Please note that all values here are machine-learned estimates of the indicated method's results, not actual calculations or measurements. Some random noise has been added.

For the binding energy (positive if they attract) (between neutral defects) for the (Ca(Si) + Naᵢ) complex in Si, the estimated HSE value is 2.07 eV.
For a sulfur–gallium defect pair (S$_{\mathrm{i}}$–Ga$_{\mathrm{Sn}}$) in rutile SnO$_{2}$, the estimated HSE binding energy (positive if they attract) (between neutral defects) is 2.40 eV.
The estimated HSE number for the pair binding energy (neutral defects, positive means attraction) of Cl on As's site next to interstitial W in CuAu-I ordered InGaAs2 (P-4m2, an ordered alloy) is about 0.9 eV.
In estimated HSE, the complex binding energy (neutral defects, isolated defects minus complex) associated with F on O's site next to interstitial Li in β-Ga2O3 (C2/m) is about 0.2 eV.
Property: solute segregation energy (energy with the dopant at its preferred interface site less that with it in the semiconductor); system: the molybdenum interstitial placed at the La5Si3-on-Ge(001) interface (remark: an idealized interface); estimated r²SCAN value: -2.8 eV.
Based on estimated r²SCAN, the interfacial segregation energy for arsenic on the Si sublattice sitting between the Hf5Si3 film and the Si(111) surface (remark: an idealized interface) is estimated at -1.1 eV.
Estimated interfacial work of separation for an interface holding 10.2 atoms/nm² of hydrogen between Sc(0001) and W2C(111) (remark: this method has passed no lab check, and failed one on pairs that react) (estimated r2SCAN+rVV10): 3.34 J m-2.
As for carbon on the Si sublattice sitting between the a-Ga0.7La0.3O1.5 film and the Si(001) surface (remark: an idealized interface; a learned potential made the glass), the segregation energy (negative when the best interface site is more stable than a site inside the semiconductor) with estimated r²SCAN comes out at -1.12 eV.
Method: estimated r²SCAN; property: interface segregation energy (lowest-energy interface site minus semiconductor bulk site); structure: beryllium substituting for Si at the interface that Si(001) forms with PdGe (MnP type) (remark: an idealized interface); value: -1.35 eV.
Using estimated HSE, we find that the neutral-interstitial binding energy for a vacancy decorated with one B on adjacent substitutional sites in diamond cubic elemental silicon (Fd-3m) with an extra vanadium atom between lattice sites attached is 3.89 eV.
